# ML estimates for materials that may not exist (not simulated directly)

Formula & Symmetry & Theory & Result \\
\hline
Nb(110) on Li-ended LiAlO2(101) (γ-LiAlO2 structure) & - & ML-r2SCAN+rVV10 with HSE06 band edges & n-type SBH 1.65 eV \\
Cu2LaKB2Se6 & P1, no. 1 & ML-hybrid DFT (HSE06) & electronic part of the relative permittivity (εel) 5.27 \\